Estimated by a model fitted to DFT

Within ML-predicted DFT (r2SCAN), cobalt hopping between interstitial positions in ZrO2 (P42/nmc) (tetragonal, net charge 0) is found to have a migration barrier of 1.44 eV.
C migration by the vacancy mechanism in Si (Fd-3m) (diamond-cubic, on Si's site, paired with a vacancy of Si, charge 0) was studied in ML-DFT (r2SCAN), where its migration barrier equals 2.71 eV.
Within estimated DFT (r2SCAN), indium hopping between interstitial positions in ZrSiO4 (I41/amd) (zircon-type, triply positive) is found to have a migration barrier of 0.42 eV.
Within ML-predicted DFT (r2SCAN), sulfur hopping between interstitial positions in YOF (R-3m) (rhombohedral, net charge 0) is found to have a migration barrier of 1.05 eV.
Vanadium hopping between interstitial positions in Y3Al5O12 (Ia-3d) (garnet, triply positive) was studied in estimated DFT (r2SCAN), where its migration barrier equals 1.17 eV.
Within surrogate DFT (r2SCAN), aluminum hopping between interstitial positions in ordered In0.5Ga0.5As (P-4m2) (ordered zinc-blende, singly positive) is found to have a migration barrier of 1.03 eV.
The tungsten–vacancy pair moving on the indium sublattice in In2O3 (Ia-3) (bixbyite, doubly negative) was studied in ML-predicted DFT (r2SCAN), where its migration barrier equals 3.15 eV.
Within ML-predicted DFT (r2SCAN), the germanium–vacancy pair moving on the zirconium sublattice in ZrN (Fm-3m) (rock-salt) is found to have a migration barrier of 3.14 eV.